Neural-network predictions for real and hypothetical materials (not simulated directly).

| Crystal | Symmetry | Theory | High-frequency dielectric constant ε_∞ |
|---|---|---|---|
| Ra2LuSbO6 | Fm-3m | ML-HSE06 | 3.93 |